Calculated results with some random noise added

When a substitutional tungsten impurity at the hafnium site (W(Hf)) in baddeleyite-type hafnia is calculated with approximate HSE06 hybrid DFT (remark: some electrons of W_Hf(-3) may be the host's own), the E(-/3-) - E_VBM is 5.97 eV. We ran approximate HSE06 hybrid DFT on chlorine at an interstitial site (Cl(i)) in diamond cubic silicon (space group Fd-3m) and found that its E(+/0) - E_VBM is 1.19 eV. We ran approximate HSE06 hybrid DFT on the beryllium-zinc pair (Be(Ga)–Zn(Ga)) in beta-gallium(III) oxide (remark: the host may rearrange around Be_Ga–Zn_Ga(+1)) and found that its E(+/0) - E_VBM is 0.25 eV. We ran approximate HSE06 hybrid DFT on the arsenic-vacancy pair (As(Ga)–V(Ga)) in ZB gallium(III) arsenide (remark: As_Ga–v_Ga can rearrange into a lower defect) and found that its E(0/-) - E_VBM is 0.42 eV. We ran approximate HSE06 hybrid DFT on the germanium-titanium pair (Ge(Si)–Ti(Si)) in 4H-silicon carbide and found that its E(0/-) - E_VBM is 2.86 eV. When Sn on Al's site in wurtzite AlN (space group P63mc) is calculated with approximate HSE06 hybrid DFT, the E(+/-) - E_VBM is 4.12 eV. When the gallium-germanium pair (Ga(Al)–Ge(Al)) in sapphire (aluminum oxide) is calculated with approximate HSE06 hybrid DFT (remark: some electrons of Ga_Al–Ge_Al(-3) may be the host's own), the E(-/3-) - E_VBM is 7.72 eV. We ran approximate HSE06 hybrid DFT on the calcium-cadmium pair (Ca(Ga)–Cd(Ga)) in wurtzite gallium(III) nitride (space group P6_3mc) and found that its E(+/0) - E_VBM is -0.13 eV. We ran approximate HSE06 hybrid DFT on the fluorine-magnesium pair (F(O)–Mg(In)) in cubic indium(III) oxide and found that its E(+/0) - E_VBM is 0.84 eV. When the niobium-silicon pair (Nb(Zr)–Si(Zr)) in monoclinic zirconium dioxide is calculated with approximate HSE06 hybrid DFT, the E(2+/+) - E_VBM is 0.35 eV. We ran approximate HSE06 hybrid DFT on the nitrogen-vacancy pair (N(O)–V(O)) in tetragonal rutile stannic oxide (remark: N_O–v_O(+6) may not be converged; the host may rearrange around N_O–v_O(+6)) and found that its E(6+/2+) - E_VBM is 0.44 eV. When the aluminum-boron pair (Al(C)–B(C)) in cubic diamond (carbon) is calculated with approximate HSE06 hybrid DFT, the E(-/2-) - E_VBM is 4.11 eV. We ran approximate HSE06 hybrid DFT on the oxygen-hydrogen pair (O(S)–H(i)) in 2H-tungsten disulphide (space group P6_3/mmc) and found that its E(+/0) - E_VBM is 1.17 eV.